ML estimates for possibly hypothetical materials

Compound	Space group	Functional	Elastic stiffness C33 [GPa]
ScAg2Sn3B6Pt6	R3m	ML-r2SCAN meta-GGA	242